Machine-learning estimates, not calculations

hexagonal InGaO₃(112̄0)/rhombohedral CuFeO₂(011̄2) was studied in ML-estimated r²SCAN+rVV10, where its work of separation equals 1.2 J/m^2.

Within ML-estimated r²SCAN+rVV10, orthorhombic SrNbO₃(010)/cubic Cu₃NbSe₄(110) (remark: this method failed a lab check: work of separation) is found to have a work of separation of 1 J/m^2.

Ba(110) on Pd2Si(11−21) (Fe2P structure) was studied in ML-estimated r²SCAN+rVV10 (remark: this method has passed no lab check, and failed one on pairs that react), where its work of separation equals 2.1 J/m^2.

tetragonal WSi₂(101)/rhombohedral SnSb₂Te₄(0001) was studied in ML-estimated r²SCAN+rVV10 (remark: this method failed a lab check: work of separation), where its work of separation equals 0.7 J/m^2.

Within ML-estimated r²SCAN+rVV10, cubic LaMg₂(110)/monoclinic TiS₃(001) (remark: this method failed a lab check: work of separation) is found to have a work of separation of 2.2 J/m^2.

hexagonal Cd(0001)/tetragonal Hf₂Ge(112) was studied in ML-estimated r²SCAN+rVV10, where its work of separation equals 2.1 J/m^2.

I4/mmm In(110) on Pnma SrY2O4(001) was studied in ML-estimated r²SCAN+rVV10 (remark: this method failed a lab check: work of separation), where its work of separation equals 0.9 J/m^2.

Within ML-estimated r²SCAN+rVV10, hexagonal CuS(0001)/rhombohedral AgScO₂(0001) (remark: this method failed a lab check: work of separation) is found to have a work of separation of 1.3 J/m^2.

Cmcm HfTe5(010) on R-3m Th3N4(0001) was studied in ML-estimated r²SCAN+rVV10 (remark: this method failed a lab check: work of separation), where its work of separation equals 0.5 J/m^2.

Pu2C3-type Y₂C₃(100)/cubic Mg₃NF₃(100) was studied in ML-estimated r²SCAN+rVV10 (remark: this method failed a lab check: work of separation), where its work of separation equals 1 J/m^2.

Within ML-estimated r²SCAN+rVV10, P-31c Ti3O(0001) on P3121 Te(10-10) (remark: this method failed a lab check: work of separation) is found to have a work of separation of 3.1 J/m^2.

Rh(111) on Al-ended Ti2AlC(0001) (211 MAX structure) was studied in ML-estimated r²SCAN+rVV10 (remark: this method has passed no lab check, and failed one on pairs that react), where its work of separation equals 5 J/m^2.

tetragonal VNi₃(101)/tetragonal Ta₂Ni(110) was studied in ML-estimated r²SCAN+rVV10, where its work of separation equals 5.5 J/m^2.

Within ML-estimated r²SCAN+rVV10, tetragonal LaOCl(001)/half-Heusler LiZnP(110) is found to have a work of separation of 0.3 J/m^2.

tetragonal Th₂N₂Te(101)/hexagonal CaAgAs(101̄0) was studied in ML-estimated r²SCAN+rVV10, where its work of separation equals 1.4 J/m^2.

Pa-3 PdSb2(111) on P63/mmc BN(0001) was studied in ML-estimated r²SCAN+rVV10 (remark: this method failed a lab check: work of separation), where its work of separation equals 0.4 J/m^2.